These calculated values have been blurred a little, so none is exact.

The approximate DFT-HSE06 result for the transition level ε(0/-2) measured from the VBM of interstitial H next to interstitial H in Cu2O (Pn-3m) (remark: the host may rearrange around H_i–H_i(-2)) is 1.96 eV.
Result for the silicon–hafnium complex (Si_Al–Hf_Al) in wurtzite AlN (remark: the host may rearrange around Hf_Al–Si_Al(-2)), approximate DFT-HSE06 level, binding energy (Fermi energy at the conduction band edge, energy cost of separating the pair): 1.90 eV.
Q: What is the approximate DFT-HSE06 binding energy (neutral pair from neutral constituents, energy cost of separating the pair) for Ag on Zn's site next to interstitial Zn in wurtzite ZnO (P63mc)? A: 3.25 eV.
Within the approximate DFT-HSE06 approximation, the binding energy (neutral pair from neutral constituents, energy cost of separating the pair) for the phosphorus–oxygen complex (P_In–O_P) in zinc-blende InP (F-43m, cubic) takes the value 1.79 eV.
The conduction band offset Ec(GaAs0.4375Sb0.5625) − Ec(In0.5Al0.5As) obtained with approximate HSE06+SOC for the InxAl1−xAs (x = 0.5)/GaAs1−xSbx (x = 0.5625) heterojunction (substrate: InP(001)) is about -0.06 eV.
Modelling the complex formed by vanadium substituting for silicon and phosphorus substituting for silicon in 4H-SiC with approximate DFT-HSE06, one finds that the binding energy (neutral pair from neutral constituents, energy cost of separating the pair) is about 1.98 eV.
Approximate HSE06+SOC ΦBn shift for the antimony dopant replacing silicon at site 1 of atomic plane 2 (coordinated by 4 Si) at the interface between silicon and amorphous Ti0.50Si0.50, sample 1: -0.03 eV.
Method: approximate r2SCAN+rVV10 with HSE06 band edges; property: conduction band offset Ec(HfSe3) − Ec(PtSe2); structure: a vertical HfSe3/PtSe2 heterostructure of monolayers; value: -0.3 eV.
The entry for the tungsten–carbon complex (W_In–C_O) in c-In2O3 (remark: a level of C_O–W_In may be missing) records the approximate DFT-r2SCAN lowest calculated energy vs. the NN pair (charge +1, separation 4.98 Å) as 2.0 eV.
Approximate DFT-HSE06 transition level ε(+1/0) measured from the VBM for the vacancy–vacancy complex (V_P–V_In) in zinc-blende InP (F-43m, cubic): 0.17 eV.
The binding energy ((Zr_Al-H_i)^•• from Zr_Al^• + H_i^•, energy cost of separating the pair) obtained with approximate DFT-r2SCAN for the hydrogen–zirconium complex (H_i–Zr_Al) in wurtzite AlN is -0.30 eV.
System: migration of the nickel interstitial in wurtzite GaN (P63mc, hexagonal, q=0); functional: approximate DFT-r2SCAN; E_mig within the (0 0 1) plane: 0.33 eV.
